Every entry in this file is a machine-learned estimate of what the listed functional would return, not a calculated or measured result. Some random noise has been added.

This section concerns X2 oxyorthosilicate-type Y2SiO5(-111) covered first with B at 1/2 monolayer coverage and then with Ni(111) (remark: not checked against measurements), whose relaxed work of separation in ML-predicted r2SCAN is about 1.12 J/m2.
If ML-predicted HSE06 is used for a single Zn4V defect in silicon after capturing an extra Co atom between lattice sites, the resulting sequential binding energy (energy with which the preformed neutral cluster holds one further neutral interstitial) is about 1.97 eV.
The segregation energy (energy change on moving the dopant from inside the semiconductor to its most stable interface site) that ML-predicted r2SCAN assigns to the C interstitial at the interface of SiGe(110) with an overlayer of SrSi (remark: an idealized interface) is about -1.63 eV.
For rock salt-type LiF(001) covered first with 2.8 atoms of C per square nanometre and then with Sn(100) (remark: this method failed a lab check: a work of adhesion's change between two substrates), the relaxed work of adhesion expected from ML-predicted r2SCAN+rVV10 is 0.3 J/m².
Applied to As on a host lattice site where Mo meets Ge(001) (remark: an idealized interface), ML-predicted r2SCAN gives the bulk-to-interface transfer energy (dopant energy at the best interface site minus that in the semiconductor) as -1.2 eV.
In this work, the interface segregation energy (referenced to the dopant inside the semiconductor, negative if the best interface site attracts it) for Au at an interstitial site at the plane of contact between amorphous Al2Hf2O7 and Si(001) (remark: an idealized interface; a learned potential made the glass) at the ML-predicted r2SCAN level is about -0.6 eV.
